{"formula": "film of K on β-Ga2O3(100)", "xc": "ML-r2SCAN", "specific interface energy γi [J m-2]": -1.24}
{"formula": "film of NiAs on BAs(001)", "xc": "ML-r2SCAN", "specific interface energy γi [J m-2]": 0.92}
{"formula": "film of W on F-terminated diamond(110)", "xc": "ML-r2SCAN", "specific interface energy γi [J m-2]": -1.25}
{"formula": "film of ZrRh3 on c-BN(001)", "xc": "ML-r2SCAN", "specific interface energy γi [J m-2]": 3.67}